Machine-learning estimates, not calculations

Task: estimate the ML-HSE06 result for a Sr$_\text{Hf}$-Na$_\text{Hf}$ pair in monoclinic HfO$_2$ (P2$_1$/c) (remark: shallow levels aren't counted).
Answer: transition level above valence band (0/-1) 0.88 eV